Values estimated by a neural network for possibly hypothetical materials (not calculations):

Compound	Space group	Method	Stiffness matrix element C12 [GPa]
Mo6PdY	Pm-3	ML-r²SCAN	128
ZrScGa2	P4/mmm	ML-r²SCAN	74
LaCaAs2	I41/amd	ML-r²SCAN	34
CsCr3S5	C2/m	ML-r²SCAN	33